# Values estimated by a neural network for known or invented materials (not simulated directly)

Crystal & Space group & System & Theory & Remark & (0/+1) defect level above the top of the valence band [eV] \\
\hline
NbGePS & #160 & Ge-on-Nb antisite ($\mathrm{Ge_{Nb}}$) & ML-HSE & further charges may be stable & 0.2 \\
SnGeO$_{4}$ & #65 & Cr substituting for Ge ($\mathrm{Cr_{Ge}}$) & ML-DD-RSH-CAM & further charges may be stable & 0.8 \\